Machine-learning estimates for known or invented materials

With ML-DFT-HSE06, we obtain for LuScO3 (P63/mmc) an electronic permittivity of 3.80.

With ML-r2SCAN+U and HSE06, we obtain for Ti15SiO32 (Pmmm) an electronic permittivity of 5.81.

Calculations on KTlSn2O5 (C2/m) with ML-HSE06, on the structure from r2SCAN yield an electronic permittivity in HSE06 of 3.87.

With ML-DFT-HSE06, we obtain for Lu15TaW7TcO48 (P1) an electronic permittivity of 4.46.

Calculations on Al3RhSeS3F4 (C2/m) with ML-DFT-HSE06 yield an electronic permittivity of 4.45.

Calculations on Na4WO5 (C2/m) with ML-r2SCAN0 yield an electronic permittivity of 2.88.

With ML-DFT-r2SCAN, we obtain for BaBiBS4 (C2/m) an electronic permittivity of 5.78.

With ML-r2SCAN0, we obtain for Sr3EuO4 (Cmmm) an electronic permittivity of 3.67.

With ML-DFT-r2SCAN, we obtain for BaZr(AsO4)2 (I-4m2) an electronic permittivity by r2SCAN of 3.58.

With ML-DFT-r2SCAN, we obtain for GdYO3 (P63cm) an electronic permittivity of 3.89.

Calculations on Si2ON2 (Pbcn) with ML-DFT-HSE06 yield an electronic permittivity of 3.20.

Calculations on Ca4(O2)F6 (C2/m) with ML-r2SCAN+rVV10 and HSE06 yield an electronic permittivity of 2.29.

Calculations on Si2H2Se3 (P61) with ML-DFT-HSE06 yield an electronic permittivity of 4.24.

Calculations on La3Y2TiCrO12 (P21) with ML-DFT-HSE06 yield an electronic permittivity of 4.70.

Calculations on Lu2O2(SO4) (C2/c) with ML-DFT-HSE06 yield an electronic permittivity of 3.38.

With ML-DFT-r2SCAN, we obtain for La2MnFe2Sb3O12 (P21/c) an electronic permittivity by r2SCAN of 5.55.

Calculations on HgSnV2O8 (C2/m) with ML-DFT-r2SCAN yield an electronic permittivity of 3.91.

With ML-DFT-r2SCAN, we obtain for Mg4Se3O (P4/mmm) an electronic permittivity by r2SCAN of 5.40.

Calculations on K7NaZn7CdAs8 (Aea2) with ML-DFT-r2SCAN yield an electronic permittivity by r2SCAN of 8.4.

Calculations on Mg8Se7S (F-43m) with ML-r2SCANh yield an electronic permittivity of 4.11.

Calculations on Cs2ThU3Se6O6 (P21/c) with ML-DFT-r2SCAN yield an electronic permittivity of 5.96.

Calculations on Cd2PbCl3F3 (P-31m) with ML-DFT-r2SCAN yield an electronic permittivity by r2SCAN of 3.34.

Calculations on SrCo2(AsO4)2 (R-3) with ML-DFT-HSE06 yield an electronic permittivity of 3.36.

With ML-DFT-HSE06, we obtain for BaCuGaP2 (C2/m) an electronic permittivity of 10.0.